monoclinic GaLi3N2 (space group No. 14), T = 300 K
functional: ML-r2SCAN
phonon frequency below which 90% of the heat is carried: 198 1/cm

trigonal NpLi2F6 (space group No. 162)
functional: ML-r2SCAN+U
conduction-band effective mass along c: 29 m₀

CsDySe2 (space group R-3m)
functional: ML-r2SCAN+rVV10
ν: 0.247

tetragonal Pt3RuLa2Sb4 (space group No. 115)
functional: ML-r2SCAN
interband imaginary permittivity ε″ at 1.25 eV: 23.3

tetragonal In4Ni5 (space group No. 139)
functional: ML-r2SCAN
N(EF): 0.574 per eV per atom

orthorhombic PaLaHCl6 (space group No. 51)
functional: ML-r2SCAN+rVV10 shifted to the HSE06 gap
direct absorption onset at α = 10 μm⁻¹: 5.62 eV

trigonal Cu4WV (space group No. 164)
functional: ML-r2SCAN
binding energy per atom relative to free atoms (SOC included): 4.57 eV per atom

rhombohedral Li9LaBa2 (space group No. 166)
functional: ML-r2SCAN
interband imaginary permittivity ε″ at 1.5 eV: 13.8

trigonal Cu3CaAs2 (space group No. 164)
functional: ML-r2SCAN
crystal density: 6.16 g/cm³

orthorhombic Nb3Na2O8S2 (space group No. 58), T = 300 K
functional: ML-r2SCAN
wave-like tunneling share of κL in percent: 18.2

orthorhombic Rh5In8Ta10Mg2Ho2 (space group No. 71)
functional: ML-r2SCAN
energy of the lowest-lying plasmon: 15.7 eV

cubic Y2MgS4 (space group No. 227)
functional: ML-r2SCAN
frequency of the highest longitudinal optical (LO) mode at the Γ point: 376 1/cm

tetragonal MgInSb4PdPt3 (space group No. 115)
functional: ML-r2SCAN+rVV10
elastic constant C11: 153 GPa

trigonal PdBiNi2Fe3Mn (space group No. 143)
functional: ML-r2SCAN
elastic modulus (E): 113 GPa

monoclinic C11H8N2Ge (space group No. 8)
functional: ML-r2SCAN + spin-orbit coupling
r2SCAN-calculated gap including spin-orbit effects: 3.42 eV

orthorhombic Be4TePo3 (space group No. 25)
functional: ML-r2SCAN+rVV10 and r2SCAN
m*_pol (electron): 0.340 m₀